ML estimates for real and hypothetical materials

## amorphous ZnO-SiO2-TiO2 (38 mol% SiO2 and 8 mol% TiO2, balance ZnO)
ML-r²SCAN with HSE06's shift results
remark: a learned potential made the glass; this method failed a lab check
predicted Tauc gap energy E_T: 4.2 eV

## glassy scandium lanthanum oxynitride (La/(Sc+La) = 0.43, N/(N+O) = 0.1)
ML-r²SCAN with HSE06's shift results
remark: a learned potential made the glass; this method failed a lab check
predicted Tauc gap energy E_T: 3.8 eV

## glassy Se0.75Te0.14Si0.11
ML-r²SCAN with HSE06's shift results
remark: a learned potential made the glass; this method failed a lab check
predicted Tauc gap energy E_T: 1.2 eV

## amorphous Sb45Si23Se32
ML-r²SCAN with HSE06's shift results
remark: a learned potential made the glass; this method failed a lab check
predicted Tauc gap energy E_T: 0.6 eV